crystal & space group & case & method & surface energy per unit area [J m-2] \\
\hline
ZnPd2PtO6 & Cmmm & (010) surface & ML-r²SCAN & 1.43 \\
Sr2IrMg & R3m & (11-20) surface & ML-r²SCAN & 0.54 \\
Hf$_3$In$_3$GaAs$_2$ & P$\bar{6}$2m & (20$\bar{2}$1) surface & ML-r²SCAN & 0.71 \\
Ni$_5$GeO$_4$(GaO$_3$)$_2$ & Pmc2$_1$ & (101) surface & ML-r²SCAN+U & 1.37 \\
Pd2Cu9Zn5Sb2 & P4mm & (101) surface & ML-r²SCAN & 1.07 \\
BAlSe$_3$ & Cc & (010) surface & ML-r²SCAN & 0.34 \\
BaPd(SeO$_3$)$_2$ & C2/c & (100) surface & ML-r²SCAN & 0.23 \\
Ga$_2$BAs$_3$O$_{12}$ & P6$_3$/m & (0001) surface & ML-r²SCAN & 0.79 \\
Rb$_2$YPuSe$_4$ & P2/m & (11$\bar{1}$) surface & ML-r²SCAN+rVV10 & 0.48 \\
Mg$_6$B & C2/c & (101) surface & ML-r²SCAN & 0.75 \\
YGe$_2$N$_3$ & P6$_3$22 & (11$\bar{2}$1) surface & ML-r²SCAN & 1.20 \\
Rb5NbO4F2 & Amm2 & (001) surface & ML-r²SCAN & 0.25 \\
Fr$_2$SbH & C2/m & (100) surface & ML-r²SCAN+rVV10 & 0.18 \\
G-phase Hf$_6$Co$_{16}$Ge$_7$ & - & (100) surface & ML-r²SCAN & 2.31 \\
TlMgI$_3$ & Pnma & (001) surface & ML-r²SCAN & 0.12 \\
Zn3Au & P63/mmc & (10-11) surface & ML-r²SCAN & 0.92 \\
Co$_2$PtS$_4$ & Fd$\bar{3}$m & (111) surface & ML-r²SCAN & 0.91 \\
AgAu & P4/mmm & (101) surface & ML-PBEsol & 1.04 \\
Mg$_4$Ir$_2$B$_3$ & C2/m & (30$\bar{1}$) surface & ML-r²SCAN & 1.28 \\
CdMoN$_2$ & P6$_3$/mmc & (10$\bar{1}$5) surface & ML-r²SCAN & 1.27 \\
BiZrSbO$_6$ & P$\bar{3}$1c & (10$\bar{1}$0) surface & ML-r²SCAN & 0.92 \\
Hf$_3$H$_3$N & Fd$\bar{3}$m & (100) surface & ML-r²SCAN+rVV10 & 1.77 \\
Y3InO & Pm-3m & (100) surface & ML-r²SCAN & 1.04 \\
Ca$_6$Y$_3$Zn$_{12}$Cu$_3$Ge$_{13}$ & Immm & (010) surface & ML-r²SCAN & 1.00 \\